Surrogate-model predictions for known or invented materials (not simulated directly):

## cubic Al4AsP3 in P-43m, phosphorus monovacancy (VP), in the growth that favours it most
ML-r2SCAN with HSE06 band edges results
remark: further charges may be stable
formation energy with Fermi level in mid gap: 2.58 eV

## yttrium oxyfluoride (0001)/titanium aluminide (101) interface
ML-r2SCAN+rVV10 with HSE06 band edges results
electron barrier: 2.13 eV

## non-crystalline Ti0.84B0.16O1.28N0.43
ML-r2SCAN+rVV10 results
remark: a learned potential made the glass
formation energy: -2.68 eV/atom

## orthorhombic Ca-Rh-Ga compound Ca4RhGa3 in Amm2, neutral calcium monovacancy (VCa), Ca-rich
ML-r2SCAN results
formation energy: 1.86 eV